Machine-learning estimates, not calculations

1. baddeleyite-type HfO2, Mg-O pair (Mg_{Hf}–O_{i}): surrogate HSE06 (remark: shallow levels aren't counted) (0/2−) CTL above the VBM 1.73 eV
2. 4H-SiC, Ti-Ti pair (Ti_{C}–Ti_{Si}): ML-HSE06 (remark: shallow levels aren't counted) (+/0) CTL above the VBM 1.04 eV
3. zinc-blende GaAs, Be-Mn pair (Be_{i}–Mn_{i}): ML-estimated HSE06 (remark: shallow levels aren't counted) (2+/+) CTL above the VBM 0.68 eV
4. hexagonal La2O3 [P-3m1], Re-Si pair (Re_{La}–Si_{La}): ML-estimated HSE06 (remark: shallow levels aren't counted) (4+/3+) CTL above the VBM 1.78 eV